formula & space group & theory & resistivity ρ at 300 K [μΩ·cm] \\
\hline
Zr5Ti2Ga3W16O3 & P4/mmm & ML-DFT-r2SCAN & 25 \\
cubic NbV2 & Fd-3m & ML-PBEsol+SOC & 91 \\
Rb4Mg2AgAl & P-4m2 & ML-DFT-r2SCAN & 37 \\
hexagonal C3Nb4Ti & P6_3/mmc & ML-DFT-r2SCAN & 48 \\